Estimates from a network trained on simulations (not simulated directly)

Q: What does ML-r2SCAN give for cubic Al2NbNi intermetallic (Fm-3m, cubic)?
A: The bulk modulus is 156 GPa.

Q: What does ML-r2SCAN give for amorphous Si70Y19Al11 oxide (remark: a learned potential made the glass)?
A: The formation energy is -3.09 eV/atom.